Predictions of a model fitted to DFT for known or invented materials (not calculations).

ML-r²SCAN predicts that largely disordered NiTa on a-HfO2, with 2 O/nm² at the interface (remark: a learned potential made the glass; this method failed a lab check) has a gate electrode EWF of 4.03 eV.